| compound | method | remark | electron Schottky barrier [eV] |
|---|---|---|---|
| HfAl3 on top of ZnO(0001) | ML-r2SCAN with HSE06 band edges | this method failed a lab check | -0.77 |